# Estimates from a network trained on simulations

ML-r2SCAN with HSE06 band edges predicts that Na on GaN(0001) (remark: this method failed a lab check) has an Ec − EF at the interface of 0.4 eV.
ML-r2SCAN with HSE06 band edges predicts that a MoNi3/β-Ga2O3(-201) stack (remark: this method failed a lab check) has an Ec − EF at the interface of 0.5 eV.
ML-r2SCAN with HSE06 band edges predicts that TiAl3 on AlP(001) (remark: this method failed a lab check) has an Ec − EF at the interface of 0.5 eV.
ML-r2SCAN with HSE06 band edges gives a Hf2Cu/Ge(111) stack (remark: this method failed a lab check) an Ec − EF at the interface of 0.5 eV.
ML-r2SCAN with HSE06 band edges predicts that TiSb on AlGaSb2(001) (remark: this method failed a lab check) has an Ec − EF at the interface of 0.5 eV.
ML-r2SCAN with HSE06 band edges gives a Ti2Ga/Si(110) stack (remark: this method failed a lab check) an Ec − EF at the interface of 0.3 eV.
ML-r2SCAN with HSE06 band edges gives a ZrSi/AlGaN2(10-10) stack (remark: this method failed a lab check) an Ec − EF at the interface of 1.6 eV.
ML-r2SCAN with HSE06 band edges predicts that PtSi on GaN(0001) (remark: this method failed a lab check) has an Ec − EF at the interface of 1.1 eV.